* Fd-3m TiW(110) [bcc (110)] on Pnma Bi2S3(100): ML-r2SCAN+rVV10 with HSE06 band edges (remark: this method failed a lab check) Schottky barrier Φn 0.09 eV
* P63/mmc Ti2AlN(0001) on Pnna SnWO4(010): ML-r2SCAN+rVV10 with HSE06 band edges (remark: this method failed a lab check) Schottky barrier Φn 0.08 eV
* Fm-3m HoTe(100) on Pnnm RuSb2(010): ML-r2SCAN+rVV10 with HSE06 band edges (remark: this method failed a lab check; 4f levels left out) Schottky barrier Φn -0.08 eV
* Pm-3m ScPt(111) on P42/mnm GeO2(101): ML-r2SCAN+rVV10 with HSE06 band edges (remark: this method failed a lab check) Schottky barrier Φn 0.35 eV